Estimates for ideal, clean interfaces

Sr-terminated SrZrO$_{3}$(010)/Be(0001) interface | ML-estimated r2SCAN+rVV10 (remark: this method failed a lab check: a work of adhesion's change between two substrates) | work of separation W$_{sep}$ 1 J/m^2
bixbyite-type In$_{2}$O$_{3}$(110)/Pb(111) interface | ML-estimated r2SCAN+rVV10 (remark: this method failed a lab check: a work of adhesion's change between two substrates) | work of separation W$_{sep}$ 1.1 J/m^2
NbAs$_{2}$(001) (C2/m)/Ni$_{3}$Sn$_{4}$(100) (C2/m) junction | ML-estimated r2SCAN+rVV10 | work of separation W$_{sep}$ 2.7 J/m^2
NdPt$_{2}$(110) (Fd-3m)/ZnTe(110) (F-43m) junction | ML-estimated r2SCAN+rVV10 (remark: this method failed a lab check: work of separation) | work of separation W$_{sep}$ 1.4 J/m^2
Cu(100) (Fm-3m)/ScAl$_{3}$(110) (Pm-3m) junction | ML-estimated r2SCAN+rVV10 | work of separation W$_{sep}$ 2.8 J/m^2
ScB$_{2}$(11-20) (P6/mmm)/RbI(100) (Fm-3m) junction | ML-estimated r2SCAN+rVV10 (remark: this method failed a lab check: work of separation) | work of separation W$_{sep}$ 0.5 J/m^2
P6/mmm ScB2(11-20) on I4/mmm K2HgO2(001) | ML-estimated r2SCAN+rVV10 (remark: this method failed a lab check: work of separation) | work of separation W$_{sep}$ 2.2 J/m^2
Rh(100) (Fm-3m)/BaAu$_{2}$P$_{4}$(001) (Fddd) junction | ML-estimated r2SCAN+rVV10 (remark: this method failed a lab check: work of separation) | work of separation W$_{sep}$ 4.1 J/m^2
Mo(110) (Im-3m)/RuB$_{2}$(110) (Pmmn) junction | ML-estimated r2SCAN+rVV10 | work of separation W$_{sep}$ 5 J/m^2
W(110) (Im-3m)/NbGa$_{3}$(101) (I4/mmm) junction | ML-estimated r2SCAN+rVV10 | work of separation W$_{sep}$ 4.1 J/m^2
WC(11-20) (P-6m2)/Nb$_{5}$Si$_{3}$(110) (I4/mcm) junction | ML-estimated r2SCAN+rVV10 | work of separation W$_{sep}$ 4.4 J/m^2
Pt$_{2}$Si(100) (I4/mmm)/BaMoO$_{3}$(100) (Pm-3m) junction | ML-estimated r2SCAN+rVV10 | work of separation W$_{sep}$ 1.8 J/m^2